ML-r2SCAN+rVV10 predicts that a (3 1 0) slab of Cd2BeTe3 in Cmc2_1 has a surface energy of 0.38 J/m2.
ML-r2SCAN+rVV10 gives the Ni(111)–rock salt-type TaC(001) interface (remark: this method failed a lab check) a work of separation of 3.42 J/m².
ML-r2SCAN predicts that Sn7SbO16 in Immm (remark: without LO-TO splitting) has a top optical phonon of 750 cm-1.
ML-r2SCAN predicts that Ti7Zn3H2 in I-4m2 has a shear modulus of 53 GPa.